Q: What does ML-r2SCAN+rVV10 with HSE06 band edges give for cubic Au(100)/monoclinic CaTiSiO₅(100) (remark: this method failed a lab check)?
A: The n-SBH is 0.95 eV.

Q: What does ML-r2SCAN+rVV10 with HSE06 band edges give for P63/mmc Mg(0001) on Fm-3m Li2Te(111) (remark: this method failed a lab check)?
A: The n-SBH is 1.42 eV.